Surrogate-model predictions.

We ran ML-DFT-r2SCAN on amorphous Si88Al12 oxynitride with 60% N (remark: a learned potential made the glass) and found that its low-frequency dielectric constant is 7.18.
We ran ML-DFT-r2SCAN on amorphous TiO$_{2}$–Al$_{2}$O$_{3}$–Nb$_{2}$O$_{5}$ (78 mol% TiO$_{2}$, 12.8 mol% Al$_{2}$O$_{3}$, 9.1 mol% Nb$_{2}$O$_{5}$) (remark: a learned potential made the glass) and found that its low-frequency dielectric constant is 24.0.